Machine-learning estimates, not calculations

Formula; Symmetry; System; Functional; Result
hafnium oxide (HfO2); Pca21; Cu–Si defect pair (Cu_i–Si_Hf); ML-predicted HSE06; binding energy Eb for Si_Hf[0] + Cu_i[−1] -> (Si_Hf-Cu_i)[−1] (energy released on pairing) 1.88 eV
beta-Ga2O3; C2/m; In on Ga's site next to Y on Ga's site; ML-estimated HSE06; binding energy Eb for Fermi level at the host's own trapped hole's level (energy released on pairing) -0.02 eV
hafnium zirconium oxide (HfZrO4); Pc; Li–Zr defect pair (Li_i–Zr_Hf), ordered arrangement of the alloy atoms; estimated HSE06; binding energy Eb for Zr_Hf[−1] + Li_i[−1] -> (Zr_Hf-Li_i)[−2] (energy released on pairing) 0.41 eV
gallium nitride (GaN); P63mc; Pd_i migration, wurtzite, charge state +1; ML-HSE06; migration barrier 0.68 eV